Estimated by a model fitted to DFT

We ran estimated HSE06 hybrid DFT on In on Al's site next to Ti on Al's site in alpha-Al2O3 (R-3c) and found that its binding energy Eb for In_{Al} (q = 0) + Ti_{Al} (q = -1) → (In_{Al}-Ti_{Al}) (q = -1) (positive = bound) is 0.2 eV.
When an interstitial C atom complexed with an interstitial Ni atom in Si is calculated with surrogate HSE06 hybrid DFT, the binding energy Eb for C_{i} (q = +1) + Ni_{i} (q = 0) → (C_{i}-Ni_{i}) (q = +1) (positive = bound) is 0.73 eV.